Estimates for ideal, clean interfaces

[estimated r2SCAN+rVV10] R-3m PtTe(0001) on P63/mmc AuSn(10-10): work of interfacial separation = 0.7 J/m²
[estimated r2SCAN+rVV10] NbP (103)/SnS2 (0001) (remark: this method failed a lab check: work of separation): work of interfacial separation = 0.3 J/m²